Crystal & Theory & Remark & Result \\
\hline
CuCl(OH) homobilayer & ML-r2SCAN+rVV10 & this method failed a lab check & ideal work of separation 0.45 J/m^2 \\
junction between Y$_{0.5}$Bi$_{0.5}$ScO$_3$ and Ba$_{0.5}$Sr$_{0.5}$TiO$_3$, (001) orientation, at the in-plane lattice constant of LaInO$_3$ & an ML model of a dielectric-dependent hybrid with spin–orbit coupling & this method failed a lab check & conduction band offset (Ba$_{0.5}$Sr$_{0.5}$TiO$_3$ relative to Y$_{0.5}$Bi$_{0.5}$ScO$_3$) -1.4 eV \\
BaO(001)/Ni(111) interface & ML-r2SCAN+rVV10 & this method failed a lab check & work of separation W$_{sep}$ 1.0 J/m^2 \\
PdGa/Ge(110) stack & ML-r2SCAN with HSE06 band edges & this method failed a lab check & n-type barrier height 0.6 eV \\